titanium sulfide (Ti$_3$S$_4$) in C2/m, (001) facet by ML-RPBE -> RPBE ΔE$_{ads}$(*N) -0.3 eV
rhodium germanide (Rh$_3$Ge) in Pmmn, (100) facet by ML-DFT-r2SCAN -> H adsorption energy (r2SCAN) -0.6 eV
Ag$_2$CdGeSe$_4$ in I-4, (110) facet by an ML model of the study of adsorption in HSE06+D4 (starting from r²SCAN's structures) -> adsorption energy of nitrogen from HSE06 with the D4 dispersion correction 2.3 eV
calcium yttrium iridium oxide (CaYIrO$_6$) in P-31c, (0001) facet by ML-RPBE -> RPBE ΔE$_{ads}$(*O) 3.1 eV
LiInNi2S5 in Imm2, (100) surface by ML-RPBE -> RPBE ΔE$_{ads}$(*H) -0.4 eV
MgNi intermetallic in Pm-3m, (110) facet by an ML model of the study of adsorption in HSE06 (starting from r²SCAN's structures) -> sulfur adsorption energy calculated with the HSE06 hybrid functional -2.3 eV
Sr2Ta2O7 in Cmcm, (100) surface by ML-RPBE -> RPBE ΔE$_{ads}$(*H) 0.4 eV
CaYAl2 in Amm2, (001) surface by ML-DFT-r2SCAN -> O adsorption energy (r2SCAN) -2.3 eV
strontium scandium titanium sulfide (SrSc$_2$TiS$_6$) in Pnma, (210) facet by an ML model of the study of adsorption in HSE06+D4 (starting from r²SCAN+rVV10's structures) -> adsorption energy of sulfur from HSE06 with the D4 dispersion correction 0.0 eV
K$_2$UO$_2$(BO$_3$) in Pm, (13-1) facet by ML-RPBE -> RPBE ΔE$_{ads}$(*S) -0.4 eV
ZnGaAl$_{14}$ intermetallic in Amm2, (100) facet by ML-DFT-r2SCAN -> H adsorption energy (r2SCAN) 0.1 eV
strontium rhodium antimonide (Sr$_2$Rh$_3$Sb) in R-3m, (0001) facet by an ML model of the study of adsorption in HSE06+D4 (starting from r²SCAN's structures) -> adsorption energy of hydrogen from HSE06 with the D4 dispersion correction -1.0 eV
BeAl2ZnP2O8 in P63, (10-10) surface by an ML model of the study of adsorption in HSE06+D4 (starting from r²SCAN's structures) -> E$_{ads}$ of H$_2$O (HSE06+D4) -1.4 eV
Y$_3$Zn$_{11}$ intermetallic in Immm, (001) facet by ML-RPBE -> RPBE ΔE$_{ads}$(*Cl) -2.2 eV
yttrium scandium sulfide (YSc$_6$S$_8$) in Fm-3m, (110) facet by ML-RPBE -> RPBE ΔE$_{ads}$(*N) -0.3 eV
francium sodium aluminum phosphide (Fr$_2$NaAlP$_2$) in Ibam, (120) facet by ML-DFT-r2SCAN -> r²SCAN adsorption energy of NH$_3$ -0.7 eV